Surrogate-model predictions

At the ML-predicted r²SCAN+rVV10 level, P21212 Pd7Se4(110) on I4/mmm Pa(110) shows a work of separation of 3.88 J/m^2.
At the ML-predicted r²SCAN+rVV10 level, the SrTa2O6(100)/KF(100) interface shows a work of separation of 0.56 J/m^2.
At the ML-predicted r²SCAN+rVV10 level, Pm-3n Mo3Si(100) on Cmcm La3TaO7(100) (remark: this method failed a lab check: work of separation) shows a work of separation of 1.63 J/m^2.
At the ML-predicted r²SCAN+rVV10 level, the Fe(100)/Sm2O2Te(103) interface (remark: this method failed a lab check: work of separation) shows a work of separation of 1.73 J/m^2.
According to ML-predicted r²SCAN+rVV10, the β-W(111)/fcc Co(110) interface has a work of separation of 5.47 J/m^2.
According to ML-predicted r²SCAN+rVV10, the VTc(100)/SnO2(100) interface (remark: this method failed a lab check: work of separation) has a work of separation of 3.92 J/m^2.
At the ML-predicted r²SCAN+rVV10 level, the Nb2O5(001)/LiC(101) interface shows a work of separation of 0.58 J/m^2.
According to ML-predicted r²SCAN+rVV10, the NaRhO2(0001)/Ge2ON2(110) interface has a work of separation of 1.39 J/m^2.
At the ML-predicted r²SCAN+rVV10 level, the TiRe(100)/LaBO3(101) interface (remark: this method failed a lab check: work of separation) shows a work of separation of 1.36 J/m^2.
According to ML-predicted r²SCAN+rVV10, I4/mmm Gd2BiO2(001) on P-3m1 Nd2O2Se(01-11) (remark: this method failed a lab check: work of separation) has a work of separation of 1.63 J/m^2.
According to ML-predicted r²SCAN+rVV10, P-6m2 ZrTe(10-10) on Fm-3m HfB12(110) has a work of separation of 1.37 J/m^2.
According to ML-predicted r²SCAN+rVV10, the LuNiSb(110)/AlP(110) interface has a work of separation of 1.49 J/m^2.
At the ML-predicted r²SCAN+rVV10 level, the Y2SiO5(−111)–Cu(111) interface (remark: this method failed a lab check: a work of adhesion's change between two substrates) shows a work of separation of 1.16 J/m^2.
At the ML-predicted r²SCAN+rVV10 level, the WB(001)/Co2Si(100) interface shows a work of separation of 5.12 J/m^2.
At the ML-predicted r²SCAN+rVV10 level, P63/mmc Ti(10-10) on Fm-3m NbN(100) shows a work of separation of 3.75 J/m^2.
According to ML-predicted r²SCAN+rVV10, the Mg2GeO4(110)/hexagonal CuAlO2(10-10) interface has a work of separation of 1.01 J/m^2.
At the ML-predicted r²SCAN+rVV10 level, the YF3(001)–CuZn(110) interface (remark: this method failed a lab check: a work of adhesion's change between two substrates) shows a work of separation of 0.57 J/m^2.
According to ML-predicted r²SCAN+rVV10, Pm-3m ThRh3(100) on Pmmn Cu3Sn(001) has a work of separation of 3.56 J/m^2.
According to ML-predicted r²SCAN+rVV10, the TiTe2(0001)/LiPd(10-10) interface has a work of separation of 1.52 J/m^2.
According to ML-predicted r²SCAN+rVV10, the CoAl(110)/monoclinic MoO2(010) interface has a work of separation of 1.95 J/m^2.
According to ML-predicted r²SCAN+rVV10, the TiAl(101)/SmRh(111) interface has a work of separation of 3.41 J/m^2.
According to ML-predicted r²SCAN+rVV10, the TiSi(210)–Tl(0001) interface (remark: this method has passed no lab check, and failed one on pairs that react) has a work of separation of 1.18 J/m^2.
At the ML-predicted r²SCAN+rVV10 level, the CoB(210)/KMgF3(100) interface (remark: this method failed a lab check: work of separation) shows a work of separation of 0.67 J/m^2.
At the ML-predicted r²SCAN+rVV10 level, the Mg(10-10)/Cu3Al(021) interface shows a work of separation of 2.03 J/m^2.
According to ML-predicted r²SCAN+rVV10, the V3Sb(100)/NaN3(11-20) interface (remark: this method failed a lab check: work of separation) has a work of separation of 0.95 J/m^2.
According to ML-predicted r²SCAN+rVV10, the SmRh(110)/Ca3SiO(100) interface (remark: this method failed a lab check: work of separation) has a work of separation of 1.31 J/m^2.
According to ML-predicted r²SCAN+rVV10, I4/mcm V5Si3(101) on P63mc PbI2(0001) (remark: this method failed a lab check: work of separation) has a work of separation of 0.95 J/m^2.
At the ML-predicted r²SCAN+rVV10 level, the KTaO3(110)/HgCdTe2(100) [zincblende (110)] interface shows a work of separation of 0.47 J/m^2.
At the ML-predicted r²SCAN+rVV10 level, Pb(111) on KBr(110) (rock salt structure) (remark: this method failed a lab check: a work of adhesion's change between two substrates) shows a work of separation of 0.3 J/m^2.
According to ML-predicted r²SCAN+rVV10, C2/m Hf2Te(100) on R-3m La2GeI2(0001) (remark: this method failed a lab check: work of separation) has a work of separation of 0.41 J/m^2.
According to ML-predicted r²SCAN+rVV10, the TiAl3(101)/MgCl2(0001) interface (remark: this method failed a lab check: work of separation) has a work of separation of 0.26 J/m^2.
At the ML-predicted r²SCAN+rVV10 level, the Ni3S2(10-11)/Ta2GaC(0001) interface shows a work of separation of 3.68 J/m^2.